ML estimates for possibly hypothetical materials (not first-principles results).

At the ML-r2SCAN+rVV10 with HSE06 band edges level, the In (001)/InSe monolayer contact (remark: this method failed a lab check) shows an E$_{c}$ − E$_{F}$ at the interface of 0.14 eV.
According to ML-r2SCAN+rVV10 with HSE06 band edges, the ZrSiTe/SnS monolayer contact (remark: this method failed a lab check) has an E$_{c}$ − E$_{F}$ at the interface of 1.72 eV.
At the ML-r2SCAN+rVV10 with HSE06 band edges level, the NiAl (110)/SnSe monolayer contact (remark: this method failed a lab check) shows an E$_{c}$ − E$_{F}$ at the interface of 0.80 eV.
According to ML-r2SCAN+rVV10 with HSE06 band edges, monolayer ZrSe2 on Ag(100) (remark: this method failed a lab check) has an E$_{c}$ − E$_{F}$ at the interface of 0.23 eV.
According to ML-r2SCAN+rVV10 with HSE06 band edges, monolayer GeS on Cr(110) (remark: this method failed a lab check) has an E$_{c}$ − E$_{F}$ at the interface of 1.16 eV.
According to ML-r2SCAN+rVV10 with HSE06 band edges, monolayer WS2 on IrTe2 (remark: this method failed a lab check) has an E$_{c}$ − E$_{F}$ at the interface of 1.10 eV.
According to ML-r2SCAN+rVV10 with HSE06 band edges, monolayer Bi2Te3 on Pt(111) (remark: this method failed a lab check) has an E$_{c}$ − E$_{F}$ at the interface of -0.46 eV.
According to ML-r2SCAN+rVV10 with HSE06 band edges, the TaC (100)/HfS$_{2}$ monolayer contact (remark: this method failed a lab check) has an E$_{c}$ − E$_{F}$ at the interface of 0.25 eV.
At the ML-r2SCAN+rVV10 with HSE06 band edges level, the Ca$_{2}$N/phosphorene monolayer contact (remark: this method failed a lab check) shows an E$_{c}$ − E$_{F}$ at the interface of 0.34 eV.
According to ML-r2SCAN+rVV10 with HSE06 band edges, the Ca$_{2}$N/GeSe monolayer contact (remark: this method failed a lab check) has an E$_{c}$ − E$_{F}$ at the interface of 0.83 eV.
At the ML-r2SCAN+rVV10 with HSE06 band edges level, monolayer MoTe2 on VS2 (remark: this method failed a lab check) shows an E$_{c}$ − E$_{F}$ at the interface of 1.30 eV.
According to ML-r2SCAN+rVV10 with HSE06 band edges, the In (001)/HfS$_{2}$ monolayer contact (remark: this method failed a lab check) has an E$_{c}$ − E$_{F}$ at the interface of 0.27 eV.
According to ML-r2SCAN+rVV10 with HSE06 band edges, monolayer WSi2N4 on Sc(10-10) (remark: this method failed a lab check) has an E$_{c}$ − E$_{F}$ at the interface of 0.10 eV.
According to ML-r2SCAN+rVV10 with HSE06 band edges, the Ru (11$\bar{2}$0)/Bi$_{2}$Te$_{3}$ monolayer contact (remark: this method failed a lab check) has an E$_{c}$ − E$_{F}$ at the interface of -0.52 eV.
According to ML-r2SCAN+rVV10 with HSE06 band edges, the Cr (110)/SnS monolayer contact (remark: this method failed a lab check) has an E$_{c}$ − E$_{F}$ at the interface of 0.96 eV.
At the ML-r2SCAN+rVV10 with HSE06 band edges level, the ZrN (100)/Sb$_{2}$Te$_{3}$ monolayer contact (remark: this method failed a lab check) shows an E$_{c}$ − E$_{F}$ at the interface of -0.44 eV.